Machine-learning estimates, not calculations

Crystal & Functional & Remark & Ideal work of separation [J/m2] \\
\hline
tetragonal FePd (001)/cubic RuSi (100) junction & surrogate r2SCAN+rVV10 & this method failed a lab check: work of separation & 4.7 \\
I41/amd Sn(101) on C2/m Ga4GeO8(20-1) & surrogate r2SCAN+rVV10 & this method failed a lab check: work of separation & 0.64 \\